Machine-learning estimates, not calculations

3C-SiC (F-43m), P on C's site next to interstitial Mn by ML-estimated HSE06 (remark: shallow levels aren't counted) → +3/+2 level, VBM-referenced 0.46 eV
alpha-quartz SiO2 (P3221), vacancy of Si next to interstitial vanadium (V, which isn't a vacancy) by ML-predicted hybrid DFT (HSE06) (remark: shallow levels aren't counted) → donor level (+1/0) above E_v 3.95 eV